Rough figures, taken from calculations and perturbed at random

[approximate HSE06] wurtzite AlN (space group P63mc), O_N-N_i pair (remark: O_N–N_i(+3) is lower with its parts further apart; the host may rearrange around O_N–N_i(+3); O_N–N_i(+2) is lower with its parts further apart; the host may rearrange around O_N–N_i(+2)): E(+3/+2) − E_VBM = -0.05 eV